Compound, Symmetry, Case, Method, Result
Al5InCuAs3SeS4, No. 15, -, ML-r²SCAN, mean κ_lat at 300 K with no phonon–isotope scattering (r2SCAN phonon BTE) 6.0 W m⁻¹ K⁻¹
ZnBe2S3, Imm2, "(100) surface, from the bulk band edges", ML-r2SCAN+rVV10, IP 6.39 eV